Estimates from a network trained on simulations for real and hypothetical materials (not calculations).

* GeRb₄Si₂Sn in I-4: ML-r²SCAN+rVV10 estimated band gap 1.24 eV
* amorphous Hf78Ti22 oxide: ML-r2SCAN (remark: a learned potential made the glass) static dielectric constant 21.0